amorphous Ga47Sn30Mg15Zn8 oxide was studied in ML-r²SCAN+rVV10 (remark: a learned potential made the glass), where its modulus of elasticity equals 124 GPa.